Crystal & Symmetry & System & Theory & Remark & Result \\
\hline
Mg$_{4}$Ga$_{12}$SnGe$_{3}$As$_{20}$ & P2$_{1}$/c, No. 14 & temperature: 300 & ML-r2SCAN & - & average lattice thermal conductivity κ$_{L}$ at 300 K without isotope scattering (Boltzmann transport equation, r2SCAN) 10.7 W m⁻¹ K⁻¹ \\
GdCuAgBi$_{2}$SbS$_{7}$ & C2/c, No. 15 & - & ML-r2SCAN & - & bulk modulus K 51.7 GPa \\
B$_{4}$N & R$\bar{3}$m, No. 166 & $\mathrm{V_{N}}$ & ML-r2SCAN with HSE06 band edges & further charges may be stable & (0/-) defect level above the top of the valence band 2.49 eV \\
interface between a-Si$_{0.8}$Fe$_{0.2}$O$_{1.9}$ and monolayer MoTe$_{2}$ & - & - & ML-r2SCAN with hybrid band edges & a learned potential made the glass; this method failed a lab check & conduction band discontinuity (Si$_{0.8}$Fe$_{0.2}$O$_{1.9}$ relative to MoTe$_{2}$) 1.49 eV \\
Mg$_{3}$Si$_{2}$Se$_{6}$ & P$\bar{3}$1c, No. 163 & - & ML-r2SCAN+rVV10 & - & average lattice thermal conductivity κ$_{L}$ at 300 K without isotope scattering (Boltzmann transport equation, r2SCAN) 3.21 W m⁻¹ K⁻¹ \\
NaLi$_{2}$Sc$_{3}$O$_{6}$ & P2/m, No. 10 & - & ML-HSE06 & - & estimated energy gap 5.48 eV \\
Fe solute in Mo at 600 K & - & - & ML-r2SCAN & - & free energy change per solute atom on segregation from the bulk to grain boundaries -0.63 eV \\
HfTe4I6 & P-1 & (001) surface & ML-r2SCAN+rVV10 & - & surface energy σ 0.14 J/m2 \\